Estimates, from a fitted model

ML-estimated band gap [electron-volts]:
TiNaP3O10: 3.41
Al2CdTe2S2: 2.86
AlSBr: 4.55
Ta2Mg2O7: 4.36
KZrCuTe0.75O2.25: 1.80
Sn0.95Te0.05Cl2: 3.45
PrSm0.6Lu0.4Se3: 1.36
La5Cu6Se0.14S6.86O4: 2.32